Estimates, from a fitted model

For each compound: ML-estimated average volume per atom [Å³]; ML-estimated thermal conductivity λ [W/m·K]; ML-estimated Debye temperature Θ_D [kelvin]
Si2.91Ge0.09N4: 10.6, 42, 960
Cl2H8MnN4O12Se2: 12.1, 1.3, 273
Lu5Rh2In4: 23, 19, 225
BrH5IO6P (P212121): 12.8, 1.1, 241
C7H3BrClNO3: 13.2, 1.8, 227
Cl10N19O9Ru2: 18.8, 2.0, 172
CsHgSb3C3S3: 27, 1.1, 133
CIrPd3: 12.9, 15, 260
EuN2Sn2: 18.4, 4.0, 256
CuP2Tm (P4/nmm): 16.5, 24, 312
Cl6K2S: 26, 1.0, 202
Fe6LiO6 (Pa-3): 10.3, 3.8, 476
NaH4PCO3: 10.5, 1.4, 373
Ca3Cu: 34, 50, 217
GaHO5SiZn: 10.5, 4.1, 503
Cl3RbSn: 32, 0.65, 161
Mn3TlAs3O8F6: 14.1, 1.5, 323
Ga2S2Se2Zn: 22, 3.4, 288
Si7WY3: 17.7, 6.8, 471
MnP2H2O7: 10.9, 2.0, 426
As2Fe2HKO9: 12.8, 3.2, 411
NaLi2VCl6: 21, 1.3, 256
K3NaO2: 19.4, 2.1, 320
EuGa5Pt (P4/mmm): 19.0, 22, 256
PdTa3: 17.2, 9, 267
AsMn5RbSe15Ti2: 25, 0.9, 204
Cl2Co5O12Te4: 15.1, 1.9, 295
Ge3RhYb: 18.5, 14, 243
Au4C4NiTl2: 17.0, 12, 185
YRh3B0.8C0.2 (Pm-3m): 14.3, 19, 361
C4I9N7Sr8: 28, 1.4, 169
AuF3Gd2O3: 13.7, 2.1, 313